Rough figures, taken from calculations and perturbed at random

{"compound": "tetragonal HfSiO₄", "space_group": "I4₁/amd, no. 141", "system": "Pdᵢ diffusion, zircon-type, +2 charge state", "method": "approximate r2SCAN meta-GGA", "migration barrier height along [0 0 1] [eV]": 1.08}
{"compound": "HfO2", "space_group": "Pca21", "system": "C on O's site next to Si on Hf's site", "method": "approximate HSE06 hybrid DFT", "(+/2+) defect level above the top of the valence band [eV]": 3.18}